Neural-network predictions.

tetragonal Mo6Nb3Ti2Sc4 (P-4) | ML-DFT-r2SCAN | C12 108 GPa